# Machine-learning estimates for possibly hypothetical materials

compound, functional, result
hexagonal BaAgSb (0001)/rhombohedral Bi2Se3 (0001), ML-r2SCAN+rVV10 with HSE06 band edges, ΔEv (BaAgSb relative to Bi2Se3) 1.49 eV
monoclinic HfS3 (001)/rock-salt ZnSe (100), ML-r2SCAN+rVV10 with HSE06 band edges, ΔEv (HfS3 relative to ZnSe) -1.36 eV
monoclinic Bi2Se3O10 (11-1)/cubic PbSe (100), ML-r2SCAN+rVV10 with HSE06 band edges, ΔEv (Bi2Se3O10 relative to PbSe) -3.42 eV
rhombohedral CaSnF6 (01-12)/cubic RbI (110), ML-r2SCAN+rVV10 with HSE06 band edges, ΔEv (CaSnF6 relative to RbI) -4.77 eV
"tetragonal InGaP2 (112) [zincblende (110)]/half-Heusler NbFeSb (110), fit 2", ML-r2SCAN+rVV10 with HSE06 band edges, ΔEv (InGaP2 relative to NbFeSb) -0.38 eV
cubic KZnF3 (100)/rhombohedral B6As (10-11), ML-r2SCAN+rVV10 with HSE06 band edges, ΔEv (KZnF3 relative to B6As) -1.53 eV
cubic SrZrO3 (100)/rhombohedral LiCoO2 (0001), ML-r2SCAN+rVV10 with HSE06 band edges, ΔEv (SrZrO3 relative to LiCoO2) 0.21 eV
F-43m ZnS(100) on P63/mmc CuScO2(11-20), ML-r2SCAN+rVV10 with HSE06 band edges, ΔEv (ZnS relative to CuScO2) -0.05 eV